At the ML-r2SCAN+rVV10 level, non-crystalline lanthanum titanium oxide (La$_{0.55}$Ti$_{0.45}$O$_{1.725}$) (remark: a learned potential made the glass) shows an avg. bond length of 2.292 Å.

At the ML-r2SCAN+rVV10 level, non-crystalline La-doped Y$_{2}$O$_{3}$ (9 cation % La) (remark: a learned potential made the glass) shows an avg. bond length of 2.295 Å.

At the ML-r2SCAN+rVV10 level, amorphous La44Si45P11 oxide (remark: a learned potential made the glass) shows an avg. bond length of 2.152 Å.

According to ML-r2SCAN+rVV10, non-crystalline phosphorus lanthanum titanium oxide (P$_{0.61}$La$_{0.33}$Ti$_{0.06}$O$_{2.14}$) (remark: a learned potential made the glass) has an avg. bond length of 2.045 Å.

According to ML-r2SCAN meta-GGA, non-crystalline W-N-Ni (23 at.% N and 4 at.% Ni, balance W) (remark: a learned potential made the glass) has an avg. bond length of 2.715 Å.

According to ML-r2SCAN+rVV10, amorphous Ta50Zr29Pd21 oxide (remark: a learned potential made the glass) has an avg. bond length of 2.053 Å.

At the ML-r2SCAN+rVV10 level, a-Si–In–Y–O (26.1 at.% Si, 5.9 at.% In, 2.8 at.% Y and 65.2 at.% O) (remark: a learned potential made the glass) shows an avg. bond length of 1.799 Å.

According to ML-r2SCAN+rVV10, amorphous Hf38Al37La25 oxide (remark: a learned potential made the glass) has an avg. bond length of 2.143 Å.

At the ML-r2SCAN+rVV10 level, non-crystalline Ge-P-Ag (41 at.% P and 8 at.% Ag, balance Ge) (remark: a learned potential made the glass) shows an avg. bond length of 2.472 Å.

According to ML-r2SCAN+rVV10, non-crystalline hafnium niobium titanium oxide (Hf$_{0.45}$Nb$_{0.32}$Ti$_{0.23}$O$_{2.16}$) (remark: a learned potential made the glass) has an avg. bond length of 2.030 Å.

At the ML-r2SCAN+rVV10 level, non-crystalline S-Si-Sb (20 at.% Si and 16 at.% Sb, balance S) (remark: a learned potential made the glass) shows an avg. bond length of 2.275 Å.

At the ML-r2SCAN+rVV10 level, non-crystalline Nb-Ta-O (cation ratio Nb:Ta = 54:46) (remark: a learned potential made the glass) shows an avg. bond length of 1.956 Å.

According to ML-r2SCAN+rVV10, amorphous Al57Si18Lu16Ti9 oxide (remark: a learned potential made the glass) has an avg. bond length of 1.889 Å.

At the ML-r2SCAN+rVV10 level, non-crystalline Si$_{0.194}$C$_{0.667}$N$_{0.14}$:H (7 at.% H, ρ = 2.369 g/cm³) (remark: a learned potential made the glass) shows an avg. bond length of 1.618 Å.

At the ML-r2SCAN+rVV10 level, amorphous In52Ga19Ge16Sn13 oxide (remark: a learned potential made the glass) shows an avg. bond length of 2.054 Å.

According to ML-r2SCAN+rVV10, amorphous Hf51Te49 oxide (remark: a learned potential made the glass) has an avg. bond length of 2.048 Å.

According to ML-r2SCAN+rVV10, non-crystalline indium zinc tungsten tin oxide (In$_{0.49}$Zn$_{0.18}$W$_{0.17}$Sn$_{0.16}$O$_{1.745}$) (remark: a learned potential made the glass) has an avg. bond length of 2.069 Å.

According to ML-r2SCAN+rVV10, amorphous Hf72Co19Ba9 oxide (remark: a learned potential made the glass) has an avg. bond length of 2.187 Å.

According to ML-r2SCAN+rVV10, non-crystalline titanium zirconium gallium oxide (Ti$_{0.4}$Zr$_{0.32}$Ga$_{0.28}$O$_{1.86}$) (remark: a learned potential made the glass) has an avg. bond length of 2.005 Å.

According to ML-r2SCAN meta-GGA, a-Mo-Ti-Ta (15 at.% Ti and 7 at.% Ta, balance Mo) (remark: a learned potential made the glass) has an avg. bond length of 2.900 Å.

According to ML-r2SCAN+rVV10, non-crystalline Te-Se-Ga (36 at.% Se and 22 at.% Ga, balance Te) (remark: a learned potential made the glass) has an avg. bond length of 2.573 Å.

At the ML-r2SCAN+rVV10 level, amorphous La50Sr28Zr20Ge2 oxide (remark: a learned potential made the glass) shows an avg. bond length of 2.409 Å.

At the ML-r2SCAN+rVV10 level, amorphous Si65H35 at 2.124 g/cm³ (remark: a learned potential made the glass) shows an avg. bond length of 2.326 Å.

According to ML-r2SCAN meta-GGA, a-Fe-Sc-Co (21 at.% Sc and 13 at.% Co, balance Fe) (remark: a learned potential made the glass) has an avg. bond length of 2.711 Å.